Surrogate-model predictions

{"compound": "film of cubic HfRu (100) on hexagonal MoSe2 (0001)", "method": "ML-estimated r2SCAN+rVV10", "remark": "this method failed a lab check: work of separation", "separation work [J/m2]": 1.77}
{"compound": "film of tetragonal TaMoN (001) on rhombohedral Ti5Al2C3 (0001)", "method": "ML-estimated r2SCAN+rVV10", "separation work [J/m2]": 3.54}
{"compound": "film of cubic SrTl (110) on Cu3Au-type NbIr3 (110)", "method": "ML-estimated r2SCAN+rVV10", "separation work [J/m2]": 3.45}
{"compound": "film of A15 Nb3Te (100) on tetragonal Hf3Ge2 (100)", "method": "ML-estimated r2SCAN+rVV10", "separation work [J/m2]": 3.96}
{"compound": "film of orthorhombic PdSi (111) on delafossite PtCoO2 (01-12)", "method": "ML-estimated r2SCAN+rVV10", "separation work [J/m2]": 2.69}
{"compound": "Cmc21 Bi2SiO5(100) on I4/mmm Ba4Sb2O(001)", "method": "ML-estimated r2SCAN+rVV10", "separation work [J/m2]": 1.4}
{"compound": "film of orthorhombic ZrSi (001) on trigonal BaMg2P2 (0001)", "method": "ML-estimated r2SCAN+rVV10", "remark": "this method failed a lab check: work of separation", "separation work [J/m2]": 1.16}
{"compound": "film of rhombohedral Ti5Al2C3 (0001) on cubic YMg (100)", "method": "ML-estimated r2SCAN+rVV10", "separation work [J/m2]": 2.57}
{"compound": "P4/nmm LaOCl(001) on C2/m BiSe2(100)", "method": "ML-estimated r2SCAN+rVV10", "separation work [J/m2]": 0.27}
{"compound": "Pb (001)–TiN (001) interface", "method": "ML-estimated r2SCAN+rVV10", "remark": "this method has passed no lab check, and failed one on pairs that react", "ideal work of separation (W_sep) [J/m2]": 0.8}
{"compound": "Pnma P2O5(100) on Fm-3m Rb2Te(110)", "method": "ML-estimated r2SCAN+rVV10", "separation work [J/m2]": 0.32}
{"compound": "film of cubic LaCd (100) on chalcopyrite MgGeP2 (100)", "method": "ML-estimated r2SCAN+rVV10", "remark": "this method failed a lab check: work of separation", "separation work [J/m2]": 3.28}